Estimated by a model fitted to DFT

* Im-3m Nb(111) on Fm-3m ZrO2(111): ML-estimated r²SCAN+rVV10 (remark: this method failed a lab check: work of separation) work of separation 1.89 J/m²
* Pnma LaYO3(001) on F-43m CdS(110): ML-estimated r²SCAN+rVV10 work of separation 1.02 J/m²
* AuSn(10-10) (P63/mmc) on top of Co2FeAl(100) (Fm-3m): ML-estimated r²SCAN+rVV10 work of separation 2.88 J/m²
* LaZn(110) (Pm-3m) on top of AlGa3N4(010) (Cm) [wurtzite (11-20)]: ML-estimated r²SCAN+rVV10 (remark: this method failed a lab check: work of separation) work of separation 1.94 J/m²
* Ir(001) on CaTiO3(100) (orthorhombic perovskite structure): ML-estimated r²SCAN+rVV10 (remark: this method failed a lab check: a work of adhesion's change between two substrates) work of separation 1.7 J/m²
* Fd-3m NdPt2(110) on I41/a AgTcO4(001): ML-estimated r²SCAN+rVV10 (remark: this method failed a lab check: work of separation) work of separation 2.41 J/m²
* Pm-3m VTc(111) on Fddd TiSi2(010): ML-estimated r²SCAN+rVV10 work of separation 4.82 J/m²